At the ML-r2SCAN level, Hf and Sr on each other's sites in Sr2HfO4 [P42/ncm] (charge: 0) shows an energy to exchange two nearby atoms of 3.6 eV.

At the ML-DD-RSH-CAM level, interstitial H in Cu2WO4 [P-1] (remark: further charges may be stable) shows a transition level above valence band (0/-1) of 2.9 eV.

According to ML-HSE06 + SOC, AlP1−xSbx (x = 0.75)/In0.875Ga0.125As0.1875P0.8125 on InP(110) (remark: this method failed a lab check) has a hole barrier from the first layer into the second of 0.5 eV.

According to ML-HSE06, In3O4Br [C2] has an estimated band gap of 2.3 eV.

According to ML-r2SCAN, Sc2Cr2FeCoTe8 [P1, no. 1] has an estimated band gap of 0.0 eV.

At the ML-r2SCAN level, Sr2PdPt [Fm-3m, no. 225] shows an estimated band gap of 0.0 eV.

According to ML-r2SCAN, a neutral F vacancy in Na3HfF7 [Cm] (F-rich) has a formation energy of 6.3 eV.

At the ML-r2SCAN+rVV10 level, a film of Hf(0001) on TaN-terminated Ta2N(−12−11) (ε-Fe2N type) (remark: this method failed a lab check) shows a work of separation of 4.3 J/m².

According to ML-r2SCAN, amorphous In60Zn22Sn18 oxide (remark: a learned potential made the glass) has a static dielectric constant of 16.

At the ML-r2SCAN level, amorphous SiO2/HfO2 with a mixed-oxide dipole layer (75% V, 25% Zr) (remark: a learned potential made the glass; this method failed a lab check; the HfO2 is largely crystalline) shows a threshold shift of -0.19 V.

At the ML-r2SCAN level, CuZn2InSe4 [I-42m] (remark: without LO-TO splitting) shows a highest zone-center phonon frequency of 219 cm⁻¹.

According to an ML model of the study of adsorption in HSE06 (starting from r2SCAN's structures), the (401) surface of Cu3AsTe4 [Cm, no. 8] has an adsorption energy of H by HSE06 of 0.0 eV.

At the ML-r2SCAN level, RbSr2Nb3O10 [P-1] shows an estimated band gap of 2.5 eV.

According to ML-r2SCAN, the (26-1) surface of Zr2TaNi6 [C2/m, no. 12] has a surface energy of 2.3 J/m².

At the ML-r2SCAN+rVV10 level, glassy (In2O3)0.64(Ga2O3)0.162(SiO2)0.198 (remark: a learned potential made the glass) shows a Young's modulus of 104 GPa.

According to ML-r2SCAN, Ba3La2Ce3O12 [P-62m] (at 300 K) has an isotopically pure lattice thermal conductivity of 2.4 W/(m K).